Properties predicted by machine learning (not calculations):

With ML-r²SCAN and r²SCAN+rVV10, we obtain for CsBaVO4 (Pnma) a static dielectric constant of 11.1.
With ML-DFT-HSE06, we obtain for antisite tungsten on the zinc sublattice (W_Zn) in ZnW2O7 (P21, #4) (remark: further charges may be stable) a transition level above valence band (+1/0) of 3.87 eV.
With ML-DFT-r2SCAN, we obtain for Ca4HfZrSb2 (P4/mnc) a shear modulus of 29.4 GPa.
With ML-r²SCAN+rVV10, we obtain for a (021)-oriented surface of Li4BaB2N4 (P-1, #2) an ionization potential of 3.19 eV.
With ML-r²SCAN+rVV10 with HSE06 band edges, we obtain for a Nb3Ge(100)/ZnTe(111)B stack, lattice match 3 (remark: this method failed a lab check) an electron barrier of 1.28 eV.
With ML-DFT-r2SCAN, we obtain for a (112)-oriented surface of Mg2LaReO4(PO4)2 (I41/amd, #141) a surface energy of 0.70 J/m².
With ML-r²SCAN with HSE06 band edges, we obtain for iridium incorporated on the gallium sublattice (Ir_Ga) in ordered Ga0.5In0.5As (I-42d, #122) (remark: further charges may be stable) a transition level above valence band (0/-1) of 0.75 eV.
With ML-r²SCAN+rVV10, we obtain for amorphous Ge44Mo27B19Ta10 oxide (remark: a learned potential made the glass) a formation energy of -2.16 eV/atom.
With ML-HSE06 with spin–orbit coupling, we obtain for the In0.9375Al0.0625As0.875Sb0.125/In0.125Ga0.875As0.25Sb0.75 interface (substrate: GaSb(001)) (remark: this method failed a lab check) an electron barrier from the first layer into the second of 0.47 eV.
With ML-DFT-r2SCAN, we obtain for a neutral oxygen monovacancy (V_O) in CuSc2TeO6 (Pnma, #62) (O-rich) a formation energy of 2.83 eV.
Calculations on Hf3GaSn (P2/c, #13) with ML-DFT-r2SCAN yield a shear modulus of 70 GPa.
With ML-r²SCAN+rVV10, we obtain for K4FrCl6 (Cc, #9) an estimated band gap of 1.50 eV.
Calculations on a SiTe2(01-11)/CdGeAs2(100) stack with ML-r²SCAN+rVV10 with HSE06 band edges (remark: this method failed a lab check) yield an electron barrier of 0.21 eV.
Calculations on monolayer GaS on TaN(100) with ML-r²SCAN+rVV10 with HSE06 band edges (remark: this method failed a lab check) yield an electron barrier of 0.68 eV.
With ML-DFT-r2SCAN, we obtain for a dilute Pd impurity in fcc Ag a heat of solution from its element of -0.22 eV.
With ML-DFT-HSE06, we obtain for the (110) surface of Sr2MnTeO6 (C2/m) (from the bulk band edges) an ionization potential of 3.87 eV.
Calculations on amorphous Si65Al25Sc10 oxynitride with 30% N with ML-DFT-HSE06 (remark: a learned potential made the glass) yield an estimated gap with tail states of 4.33 eV.
Calculations on Gd7Tm7H20O10 (P21, #4) with ML-DFT-HSE06 (remark: 4f levels left out) yield an estimated band gap of 0.97 eV.
With ML-r²SCAN+rVV10 with HSE06 band edges, we obtain for SnO2(110) covered by AlF3(11-20) a valence offset (film less substrate) of -3.27 eV.
With ML-r²SCAN+rVV10, we obtain for the CuZn(110)–corundum-type In2O3(11−20) interface (remark: this method failed a lab check) a work of separation of 1.46 J/m².
With ML-r²SCAN+rVV10, we obtain for ordered CaTe0.75Se0.25 (Cmmm, #65) an estimated band gap of 1.86 eV.
Calculations on V_Ni migration in Ca2ScNi3As4 (P-4m2, #115) (ion charge: 2, path: the easiest) with ML-r²SCAN+rVV10 on a learned potential's paths yield a migration barrier of 1.07 eV.
With ML-DFT-r2SCAN, we obtain for amorphous SiO2-K2O-MgO (molar ratio 78.7:12.4:9) (remark: a learned potential made the glass) a static dielectric constant of 5.40.
Calculations on amorphous Hf73Y27 oxide with ML-r²SCAN+rVV10 (remark: a learned potential made the glass) yield a formation energy of -3.77 eV/atom.